README: all listed values are machine-learned estimates of what the stated method would give and should not be cited as calculations or measurements. Some random noise has been added.

Modelling the complex formed by substitutional Ni and substitutional Cu in diamond-cubic Ge (Fd-3m) with ML-estimated hybrid DFT (HSE06), one finds that the E_bind (neutral defects, energy released on pairing) is about 0.1 eV.
Here the E_bind for neutral defects (positive means attraction) for the magnesium-sulfur pair (Mg_{Ge}–S_{i}) in zinc-blende SiGe (ordered arrangement of the alloy atoms) is given by ML-estimated hybrid DFT (HSE06) as 1.9 eV.
ML-estimated hybrid DFT (HSE06) puts the incremental interstitial binding energy for the complex formed when Cr at an interstitial site joins the vacancy-centred Mg3V cluster in elemental silicon (remark: all defects neutral) at 2.2 eV.
If you need the interstitial detachment energy (cost of moving the added interstitial far from the cluster, all species neutral) for the complex formed when the Li interstitial joins the dopant-decorated vacancy N2V in Si (elemental silicon), ML-estimated hybrid DFT (HSE06) gives 1.92 eV.
